These calculated values have been blurred a little, so none is exact

When a nearest-neighbor v_O–Ti_Hf pair in m-HfO2 is calculated with approximate HSE06, the (-/2-) level relative to the valence band maximum is 5.3 eV.